# A fitted model's guesses

Zn2UBa4CsF20 (Pm) by ML-r²SCAN+U -> transverse sound velocity 1.9 km/s
triclinic CuC$_{4}$O$_{10}$H$_{10}$Cl$_{2}$ (P$\bar{1}$, #2) by ML-r²SCAN+rVV10 -> transverse sound velocity 2.3 km/s
orthorhombic CaCuGa$_{2}$ (Cmcm, #63) by ML-r²SCAN -> transverse sound velocity 2.8 km/s
rhombohedral NiSc$_{2}$TiO$_{6}$ (R3, #146) by ML-r²SCAN+U -> transverse sound velocity 4.4 km/s
trigonal LaAlV$_{2}$O$_{8}$ (P$\bar{3}$m1, #164) by ML-r²SCAN -> transverse sound velocity 3.3 km/s
Rb2MoO4 (Pnma) by ML-r²SCAN+rVV10 -> transverse sound velocity 1.7 km/s
orthorhombic Mg$_{3}$Pd$_{2}$Al$_{9}$ (Immm, #71) by ML-r²SCAN -> transverse sound velocity 3.3 km/s
trigonal La$_{2}$Co$_{3}$PtIn$_{2}$ (P3m1, #156) by ML-r²SCAN -> transverse sound velocity 1.8 km/s
orthorhombic Sc$_{5}$CdRu$_{6}$ (Immm, #71) by ML-r²SCAN -> transverse sound velocity 2.7 km/s
SrPt (P63/mmc) by ML-r²SCAN -> transverse sound velocity 1.8 km/s
rhombohedral Al$_{8}$SiTe$_{4}$Se$_{3}$ (R$\bar{3}$m, #166) by ML-r²SCAN+rVV10 -> transverse sound velocity 2.7 km/s
orthorhombic NaFe$_{6}$Ni$_{4}$Sb$_{3}$P$_{2}$ (Pmn2$_{1}$, #31) by ML-r²SCAN -> transverse sound velocity 2.7 km/s
orthorhombic BaCuBi$_{3}$ (Pmn2$_{1}$, #31) by ML-r²SCAN+rVV10 -> transverse sound velocity 1.13 km/s
rhombohedral Sc$_{4}$RhRu$_{2}$Zn (R$\bar{3}$m, #166) by ML-r²SCAN -> transverse sound velocity 2.8 km/s
orthorhombic Mn$_{9}$Tc$_{2}$Ir$_{3}$C$_{3}$N (Ima2, #46) by ML-r²SCAN -> transverse sound velocity 3.2 km/s
HfNbAl (Fmmm) by ML-r²SCAN -> transverse sound velocity 3.0 km/s
Cd2SiTe4 (I-42m) by ML-r²SCAN+rVV10 -> transverse sound velocity 1.6 km/s
RbLiZn2CdO4 (Cm) by ML-r²SCAN -> transverse sound velocity 2.5 km/s
tetragonal NdIrSi$_{3}$ (I4mm, #107) by ML-r²SCAN -> transverse sound velocity 3.0 km/s
Mn2InSiAg4Te8 (Ibam) by ML-r²SCAN+rVV10 -> transverse sound velocity 1.5 km/s
hexagonal Ir$_{3}$Sn$_{2}$Ge (P$\bar{6}$2m, #189) by ML-r²SCAN -> transverse sound velocity 2.3 km/s
monoclinic NiGa$_{4}$ (P2$_{1}$/c, #14) by ML-r²SCAN -> transverse sound velocity 2.3 km/s
rhombohedral Mg$_{4}$Rh$_{3}$Zr (R$\bar{3}$m, #166) by ML-r²SCAN -> transverse sound velocity 2.7 km/s
Li2C4N2H4OI2 (P-1) by ML-r²SCAN+rVV10 -> transverse sound velocity 1.5 km/s